# Learned estimates of DFT results for known or invented materials (not calculations)

Ru$_{12}$Er$_{2}$Ba$_{3}$O$_{36}$ in P$\bar{3}$m1 / ML-r2SCAN / G-modulus 49 GPa
CdAg$_{2}$SiTe$_{2}$S$_{2}$ in C2 / ML-r2SCAN / G-modulus 15 GPa
PdAu7In4 in P-1 / ML-r2SCAN / G-modulus 19 GPa
Zr$_{7}$NdTe$_{14}$ in P3 / ML-r2SCAN / G-modulus 19 GPa
HfNiLa$_{2}$O$_{6}$ in P2$_{1}$/c / ML-r2SCAN+U / G-modulus 74 GPa
Th8C4O in P3m1 / ML-r2SCAN / G-modulus 35 GPa
Lu$_{2}$IBr$_{5}$ in R$\bar{3}$m / ML-r2SCAN / G-modulus 5 GPa
K2RbZr3Si6P9 in Pbam / ML-r2SCAN+D4 / G-modulus 27 GPa
BaBe9Hg2Se12 in P-43m / ML-r2SCAN+rVV10 / G-modulus 38 GPa
HfRuPo in F-43m / ML-r2SCAN / G-modulus 53 GPa
GaCa$_{8}$Ge$_{2}$ in C2/m / ML-r2SCAN / G-modulus 19 GPa
Al$_{5}$Mg$_{4}$V in P4/mmm / ML-r2SCAN / G-modulus 38 GPa
Ni$_{60}$Y$_{11}$N$_{6}$ in Im$\bar{3}$m / ML-r2SCAN / G-modulus 79 GPa
NaSr2MgRe2O9 in P4/mmm / ML-r2SCAN / G-modulus 89 GPa
Ru$_{12}$Sn$_{18}$Ni$_{5}$Y$_{10}$ in R3m / ML-r2SCAN / G-modulus 55 GPa
K$_{4}$SbO$_{5}$ in P$\bar{1}$ / ML-r2SCAN+rVV10 / G-modulus 18 GPa
InPdNb$_{4}$ in Cmmm / ML-r2SCAN / G-modulus 58 GPa
LaMgY$_{2}$ in Amm2 / ML-r2SCAN / G-modulus 20 GPa
PdGe$_{15}$O$_{32}$ in C2 / ML-r2SCAN / G-modulus 134 GPa
Ir$_{5}$Rh$_{3}$ in P$\bar{1}$ / ML-r2SCAN / G-modulus 201 GPa
ReFe$_{7}$Cu$_{8}$O$_{32}$ in Ibam / ML-r2SCAN+U+rVV10 / G-modulus 65 GPa
CoAuSb6 in C2/m / ML-r2SCAN+rVV10 / G-modulus 43 GPa
ScZn$_{2}$MgN$_{3}$ in P6$_{3}$mc / ML-r2SCAN / G-modulus 86 GPa
Mn$_{3}$YBa$_{2}$O$_{8}$ in P4/mmm / ML-r2SCAN / G-modulus 81 GPa